## Na2RaCoV2O8 (space group #147)
ML-HSE06 results
electronic permittivity: 3.51

## SnHPO4 (space group #14)
ML-r2SCAN results
electronic permittivity by r2SCAN: 3.38

## RbAlBr4 (space group #127)
ML-r2SCAN results
electronic permittivity: 2.73

## AgCuCdSiS4 (space group I-4)
ML-r2SCAN results
electronic permittivity by r2SCAN: 6.45

## Rb3DyCl6 (space group #14)
ML-HSE06 results
electronic permittivity: 2.44

## MnZn7Se8O24 (space group #47)
ML-HSE06, on the structure from r2SCAN results
electronic permittivity in HSE06: 3.40

## NiSbAsO4 (space group #55)
ML-HSE06 results
electronic permittivity: 4.37

## Bi3SbO7 (space group #63)
ML-r2SCANh results
electronic permittivity: 5.52

## P3F8 (space group #9)
ML-r2SCAN results
electronic permittivity by r2SCAN: 2.19

## Ba4In7HfZr4AsS23 (space group #1)
ML-r2SCAN results
electronic permittivity by r2SCAN: 6.24

## Ca3TaAs3Se (space group #62)
ML-r2SCAN and r2SCAN+rVV10 results
electronic permittivity: 7.64

## LiAgAl2Te4 (space group Pc)
ML-r2SCAN results
electronic permittivity: 6.43

## AgAuGa2S4 (space group I-4)
ML-r2SCAN and r2SCAN+rVV10 results
electronic permittivity: 7.37

## chantalite (CaAl2SiO4(OH)4)
ML-r2SCAN results
electronic permittivity: 2.74

## Cu4Pd3Pt3O10 (space group #62)
ML-HSE06 results
electronic permittivity: 7.98

## SrMg3Cl8 (space group #61)
ML-r2SCAN results
electronic permittivity by r2SCAN: 2.86